Calculated results with some random noise added

Within approximate hybrid DFT (HSE06), the strontium–vacancy complex (SrHf–VO) in Hf1 O2 [Pca2_1] is found to have a (−1/−2) double acceptor level below the conduction band of 1 eV.
The lithium–manganese complex (LiGa–MnGa) in wurtzite GaN [P6_3mc] was studied in approximate hybrid DFT (HSE06), where its (−1/−2) double acceptor level below the conduction band equals 1.34 eV.
C on Al's site next to Ti on Al's site in alpha-Al2O3 [R-3c] was studied in approximate hybrid DFT (HSE06) (remark: C_Al–Ti_Al(-3) has rearranged away from the named sites; C_Al–Ti_Al(-4) has rearranged away from the named sites; the host may rearrange around C_Al–Ti_Al(-4)), where its (−3/−4) transition level below the conduction band equals 1.17 eV.
The vacancy–vacancy complex (VO–VO) in B1 MgO was studied in approximate hybrid DFT (HSE06), where its (+3/+2) triple donor level below the conduction band equals 4.42 eV.
The tantalum–vacancy complex (TaZr–VZr) in baddeleyite (ZrO2) was studied in approximate hybrid DFT (HSE06) (remark: the host may rearrange around Ta_Zr–v_Zr(0)), where its (0/−3) transition level below the conduction band equals 3.03 eV.
Se on Si's site next to interstitial Cl in diamond cubic Si [Fd-3m] was studied in approximate hybrid DFT (HSE06), where its (+1/0) donor level below the conduction band equals 0.03 eV.
Within approximate hybrid DFT (HSE06), the nitrogen–hydrogen complex (N_O–H_i) in hexagonal La2O3 (remark: N_O–H_i(+5) may not be converged; the host may rearrange around N_O–H_i(+2)) is found to have a (+5/+2) transition level below the conduction band of 4.15 eV.